Formula	Method	Remark	Work of separation [J/m^2]
cubic Pt(111) on tetragonal Hf5Te4(110)	ML-r²SCAN+rVV10	this method failed a lab check	2.78
orthorhombic AlO2H(100) on cubic Rb2TeCl6(111), coincidence cell 2	ML-r²SCAN+rVV10	this method failed a lab check	0.30
Pnma NiGe(101) on C2/c LuNbO4(110)	ML-r²SCAN+rVV10	this method failed a lab check	1.05
rhombohedral KSmS2(10-14) on tetragonal W5Si3(100)	ML-r²SCAN+rVV10	this method failed a lab check	1.25